Within ML-r²SCAN, K4NaF5 in R-3m is found to have a band gap pressure coefficient of 133 meV/GPa.
Ag2ZnIn2S5 in Cm was studied in ML-r²SCAN, where its band gap pressure coefficient equals 31 meV/GPa.
Within ML-r²SCAN, AgAs4AuSe3SO in P21, monoclinic is found to have a band gap pressure coefficient of -83 meV/GPa.
Within ML-r2SCAN+rVV10, C7H19Cl2IrOP2 in Pc, monoclinic is found to have a band gap pressure coefficient of 18 meV/GPa.
TlBrO4 in I41/a, tetragonal was studied in ML-r²SCAN, where its band gap pressure coefficient equals -164 meV/GPa.
SrCa2(O2)3 in C2/c was studied in ML-r²SCAN, where its band gap pressure coefficient equals 16 meV/GPa.
Within ML-r2SCAN+rVV10, InAlTe5 in Cmc21 is found to have a band gap pressure coefficient of -74 meV/GPa.
ordered ScGaSi0.5Ge0.5O5 in P-1, triclinic was studied in ML-r²SCAN, where its band gap pressure coefficient equals 39 meV/GPa.
Within ML-r2SCAN+U, SrY2V3In4Fe2O18 in P2 is found to have a band gap pressure coefficient of -8 meV/GPa.
Within ML-r²SCAN, Ba2InAsO6 in P-1, triclinic is found to have a band gap pressure coefficient of 65 meV/GPa.
CoYTeO6 in P312, trigonal was studied in ML-r2SCAN+U, where its band gap pressure coefficient equals 16 meV/GPa.
Within ML-r2SCAN+rVV10, Ba4OCl6 (barium oxychloride) in R-3m, rhombohedral is found to have a band gap pressure coefficient of 44 meV/GPa.
Within ML-r²SCAN, Ba5Ti2Si3F30 in Cmc21, orthorhombic is found to have a band gap pressure coefficient of 14 meV/GPa.
Within ML-r2SCAN+rVV10, Si4H10CdHg4F6N2 in C2/c, monoclinic is found to have a band gap pressure coefficient of -113 meV/GPa.
K4IrO4 in C2/m, monoclinic was studied in ML-r²SCAN, where its band gap pressure coefficient equals -17 meV/GPa.
Ca2GeS4 in Ama2, orthorhombic was studied in ML-r²SCAN, where its band gap pressure coefficient equals -19 meV/GPa.
Within ML-r2SCAN+rVV10, RbK2Tl3I6 in C2/m is found to have a band gap pressure coefficient of -52 meV/GPa.
C16H18N2O3 in P21 was studied in ML-r2SCAN+rVV10, where its band gap pressure coefficient equals -87 meV/GPa.
CrCd2Cu2NiO12 in P312, trigonal was studied in ML-r²SCAN, where its band gap pressure coefficient equals -13 meV/GPa.
Within ML-r2SCAN+rVV10, K6OF4 in R-3c is found to have a band gap pressure coefficient of 103 meV/GPa.
TlCa3InTe4 in P-3m1, trigonal was studied in ML-r²SCAN, where its band gap pressure coefficient equals -80 meV/GPa.
Within ML-r²SCAN, AgAu3Sc4O8 in P63/mmc, hexagonal is found to have a band gap pressure coefficient of -1 meV/GPa.
Ca2Cu(BO3)2 in C2/m, monoclinic was studied in ML-r²SCAN, where its band gap pressure coefficient equals 5 meV/GPa.
Within ML-r²SCAN, Ca2SiO3Br2 in Pm-3m, cubic is found to have a band gap pressure coefficient of 72 meV/GPa.